* Ag2GeS3 (Cc), Ni dopant on an Ag site: ML-r2SCAN+rVV10 with HSE06 band edges (remark: further charges may be stable) (+/0) defect level above the top of the valence band 0.81 eV
* BeSnAs2 (I-42d), (110) surface plane: ML-DFT-r2SCAN surface energy γ 0.86 J m-2